tetragonal Li₂BeGeS₄ (I4̄) | ML-HSE06, of the electrons alone, at long wavelengths | RI: 2.13
orthorhombic In₂Cu₄Te₁₀Mo₂S (Pmna), 300 K | ML-r2SCAN+rVV10 | phonon thermal conductivity parallel to c: 1.38 W/(m K)
tetragonal Ca₂Ni₃ZnSi₄ (P4̄m2) | ML-r²SCAN | imaginary dielectric function ε_2 (interband only) at 0.5 eV: 63
orthorhombic La₈SiGa₂ (Immm) | ML-r²SCAN | real part of the dielectric function at 633 nm: -9.0
orthorhombic GaSr₂Zn₂ (Cmmm) | ML-r²SCAN | imaginary part of the relative permittivity at 633 nm: 9.4
rhombohedral Cs₆OI₄ (R3̄c) | ML-r2SCAN+rVV10 | frequency of the highest phonon mode: 261 cm-1
rhombohedral NaAcTe₂ (R3̄m) | ML-r2SCAN+rVV10 shifted to the HSE06 gap | estimated absorption edge offset above E_g: 0.733 eV
tetragonal Rh₂Ni₃ (P4/m) | ML-r²SCAN | absolute spin polarisation at the Fermi level: 51.0 %
hexagonal La₅Yb₄Mn₆As₃N₁₂ (P6̄m2) | ML-r²SCAN | V/N: 15.7 Å³/atom
Dy2Co(SO4)2(TeO3)2 (P-1) | ML-r2SCAN+U | ρ: 5.27 g/cm^3
rhombohedral Mg₃Au₄Ge (R3̄m) | ML-r²SCAN | imaginary dielectric function ε_2 (interband only) at 3 eV: 7.16
WSi₂ (001)/CaF₂ (111) | ML-r2SCAN+rVV10 with HSE06 band edges (remark: this method failed a lab check) | hole Schottky barrier: 6.55 eV